Estimated by a model fitted to DFT

monoclinic gallium oxide, nearest-neighbor Cl$_{O}$–Cu$_{i}$ pair by ML-predicted HSE06 (remark: shallow levels aren't counted) -> (0/2+) CTL below the CBM 0.5 eV
h-boron nitride (space group P6$_3$/mmc), nearest-neighbor O$_{N}$–Na$_{i}$ pair by ML-HSE06 (remark: shallow levels aren't counted) -> (+/2+) CTL above the VBM 2.55 eV
HfSiO4 (space group I41/amd), Ta migration by the interstitial mechanism, zircon-type, charge +4 by ML-HSE06 -> migration barrier 0.96 eV
wurtzite AlN (space group P63mc), Na on Al's site next to Y on Al's site by ML-HSE06 (remark: shallow levels aren't counted) -> (-/0) CTL above the VBM 1.28 eV
SnO (space group P4/nmm), Zr migration by the interstitial mechanism, tetragonal, charge +4 by ML-predicted HSE06 -> migration barrier 1.31 eV
ZnS (zinc sulfide) (space group F$\bar{4}$3m), migration of the Ti interstitial, zinc-blende, neutral charge state by ML-r2SCAN -> migration barrier 1.18 eV
ZnTe (space group F-43m), Se migration by the interstitial mechanism, zinc-blende, charge 0 by surrogate r2SCAN -> migration barrier 0.67 eV
diamond cubic Si (space group Fd-3m), Ag on Si's site next to Be on Si's site by estimated HSE06 -> E$_b$ (neutral pair from neutral constituents, energy released on pairing) 1.96 eV
YF$_3$ (yttrium fluoride) (space group Pnma), migration of the Co interstitial, orthorhombic, 3+ charge state by estimated r2SCAN -> migration barrier 2.1 eV
ZnSe (zinc selenide) (space group F$\bar{4}$3m), migration of the Mn interstitial, zinc-blende, 1+ charge state by ML-predicted r2SCAN -> migration barrier 0.46 eV
InGaZnO$_4$ (IGZO) (space group P2/m), nearest-neighbor Al$_{Zn}$–Zn$_{In}$ pair, an ordered alloy by surrogate HSE06 -> E$_b$ (Al$_{Zn}^{•}$ + Zn$_{In}$′ ⇌ (Al$_{Zn}$-Zn$_{In}$)$^{×}$, energy released on pairing) 0.38 eV
Sc$_2$O$_3$ (scandium oxide) (space group Ia$\bar{3}$), migration of the Sb interstitial, bixbyite, 3+ charge state by estimated r2SCAN -> migration barrier 1.83 eV